Surrogate-model predictions

According to estimated HSE06, the Ga_{Ti}–Be_{Ti} center in rutile (TiO2) has a binding energy of the complex (neutral defects, isolated defects minus complex) of 0.58 eV.
According to ML-predicted HSE06, the Na_{i}–Na_{i} center in low quartz (SiO2) has a binding energy of the complex (Na_{i}• + Na_{i}• -> (Na_{i}-Na_{i})••, isolated defects minus complex) of -1.08 eV.
According to estimated HSE06, the Sb_{Ga}–Fe_{Zn} center in ZnGaInO4 in P2/m (ordered alloy phase) has a binding energy of the complex (Fe_{Zn}× + Sb_{Ga}•• -> (Fe_{Zn}-Sb_{Ga})••, isolated defects minus complex) of 0.11 eV.
At the ML-HSE06 level, the Li_{i}–Cu_{Ge} center in zinc-blende SiGe (ordered alloy phase) shows a binding energy of the complex (Cu_{Ge}′′′ + Li_{i}• -> (Cu_{Ge}-Li_{i})′′, isolated defects minus complex) of 1.35 eV.
At the ML-HSE06 level, the W_{In}–Cd_{In} center in InP shows a binding energy of the complex (Cd_{In}′ + W_{In}• -> (Cd_{In}-W_{In})×, isolated defects minus complex) of 0.35 eV.
At the ML-estimated HSE06 level, the Zn_{Be}–B_{Be} center in wurtzite BeO in P63mc shows a binding energy of the complex (B_{Be}′ + Zn_{Be}× -> (B_{Be}-Zn_{Be})′, isolated defects minus complex) of 0.75 eV.
At the ML-estimated HSE06 level, the V_{O}–S_{O} center in monoclinic ZrO2 in P21/c shows a binding energy of the complex (S_{O}•••••• + V_{O}•• -> (S_{O}-V_{O})••••••••, isolated defects minus complex) of -1.49 eV.
At the ML-estimated HSE06 level, the Co_{i}–Mg_{Cu} center in cuprite (Cu2O) shows a binding energy of the complex (Mg_{Cu}× + Co_{i}× -> (Mg_{Cu}-Co_{i})×, isolated defects minus complex) of 0.87 eV.